# A fitted model's guesses for known or invented materials (not simulated directly)

Calculations on HfW₂(111) [Fd3̄m]/SrGeO₃(111̄) [C2/c] with ML-r2SCAN+rVV10 with HSE06 band edges (remark: this method failed a lab check) yield an electron barrier of 0.67 eV.
With ML-GGA-PBEsol, we obtain for Y₃Mg₄Pt₄ (#30) a predicted band gap of 0.00 eV.
With ML-r2SCAN+U and r2SCAN+U+rVV10, we obtain for SrO₂ (strontium peroxide) (#166) an electronic permittivity of 2.99.
With ML-r2SCAN+rVV10 with HSE06 band edges, we obtain for P63/mmc La(0001) on Fm-3m CaS(100), fit 2 (remark: this method failed a lab check) an electron barrier of 0.27 eV.
Calculations on Os₂Ga₇ (#8) with ML-DD-RSH-CAM with spin-orbit coupling yield a predicted band gap of 0.55 eV.
With ML-r2SCAN meta-GGA, we obtain for Ni₂MoSb (#194) a phonon-limited resistivity at 300 K of 63 μΩ cm.
With ML-r2SCAN+rVV10 with HSE06 band edges, we obtain for a K₂SnCl₆(110) [Fm3̄m]/Ba₂SnO₄(001) [I4/mmm] stack a valence offset (film less substrate) of -2.68 eV.
Calculations on a H interstitial defect in Mg₂Ga₂S₅ (#164) with an ML model of the study of a defect (r2SCAN, against HSE06's band edges) (remark: further charges may be stable) yield a defect's formation energy in mid-gap, under the growth that favours it of 1.03 eV.
Calculations on Ba₃Fe₂O₆ (#14) with ML-r2SCAN+U yield a bulk modulus of 77 GPa.
Calculations on Cu₃AsS₄(010) [Pmn2₁] with a Sn(100) [I4₁/amd] overlayer with ML-r2SCAN+rVV10 (remark: this method failed a lab check) yield a work of separation of 0.72 J/m².
Calculations on SrW₈O₂₄ (#121) with ML-r2SCAN+U yield a formation energy of -2.29 eV per atom.
Calculations on Li₂LaYSe₄ (#1) (T = 300 K) with ML-r2SCAN+rVV10 yield an isotopically pure lattice thermal conductivity of 2.02 W/(m K).
Calculations on a NbN(100) contact to single-layer WSSe (S side down) with ML-r2SCAN+rVV10 with HSE06 band edges (remark: this method failed a lab check) yield an electron barrier of 0.31 eV.
Calculations on a HgCdTe₂(100) [P4̄m2] [zincblende (110)]/CdS(100) [F4̄3m] stack with ML-r2SCAN+rVV10 with HSE06 band edges yield a valence offset (film less substrate) of 1.27 eV.
Calculations on a Ba-on-Y substitution in Y₃ScO₆ (#206) with an ML model of the study of a defect (r2SCAN, against HSE06's band edges) (remark: further charges may be stable) yield a defect's formation energy in mid-gap, under the growth that favours it of 1.25 eV.
With an ML model of a learned potential, we obtain for a-YAlSiOx (Y:Al:Si = 48:41:11) a density of 4.06 g/cm³.
Calculations on a (111)-oriented Fe₂AsPtNO₁₀ surface (#8) (from the bulk band edges) with ML-r2SCAN+U yield an ionization energy of 7.24 eV.
Calculations on an a-Al₀.₅Ga₀.₅O₀.₉₁N₀.₃₉/Si stack with ML-r2SCAN with hybrid band edges (remark: a learned potential made the glass; this method failed a lab check) yield an electron barrier of 0.18 eV.
With ML-r2SCAN+rVV10, we obtain for amorphous boron barium oxide (Ba/(B+Ba) = 0.2) (remark: a learned potential made the glass) a formation energy of -2.75 eV/atom.
With ML-r2SCAN+rVV10 with HSE06 band edges, we obtain for a CaSnO₃(101̄4) [R3̄]/SrTiO₃(110) [Pm3̄m] stack a valence offset (film less substrate) of -0.70 eV.
Calculations on K2InPt2S7 (C2/m) with ML-r2SCAN+rVV10 (remark: without LO-TO splitting) yield a highest zone-center phonon of 398 cm⁻¹.
Calculations on NTeSe (#52) with ML-r2SCAN+rVV10 (remark: without LO-TO splitting) yield a highest zone-center phonon of 2063 cm⁻¹.
Calculations on an Al-on-Si substitution in Ca₄SiN₄ (#14) with ML-HSE06 hybrid DFT (remark: further charges may be stable) yield a transition level above valence band (+1/0) of 0.33 eV.
Calculations on a (010)-oriented InCSO₃F₃ surface (#2) with ML-r2SCAN+rVV10 yield a surface energy of 0.16 J/m².